Machine-learned estimates follow: all values approximate what the named method would give, and none is a calculation or measurement. Some random noise has been added.

When the Cl interstitial adjacent to Cl at an interstitial site in GeO2 (P42/mnm) is treated with ML-estimated HSE06, the binding energy (cost of moving the two defects far apart, all species neutral) is about 1.20 eV.
Modelling Y2Au on Ge(001) with an interstitial N atom at the interface (remark: an idealized interface) with ML-estimated r2SCAN, one finds that the dopant segregation energy (best interface site relative to the semiconductor interior, negative if the interface is preferred) is -4.12 eV.
The entry for Au(111) deposited over S impurities at 1.2e15 cm⁻² on B-ended rhenium diboride-type ReB2(0001) (remark: this method has passed no lab check, and failed one on pairs that react) records the ML-estimated r2SCAN+rVV10 work of separation (relaxed, with the impurity staying on whichever surface gives the lower energy) as 0.62 J/m2.
[ML-estimated HSE06] The complex binding energy (sum of the two neutral formation energies minus that of the neutral pair) for SiGe, ordered as zinc blende (the real alloy is random) with the Co interstitial sitting right next to one B atom in place of a host Si atom is 0.8 eV.
For Au on a host lattice site and substitutional Mg on the Ge site side by side in Ge (Fd-3m) (remark: all defects neutral), ML-estimated HSE06 gives the pairwise binding energy as 1.01 eV.
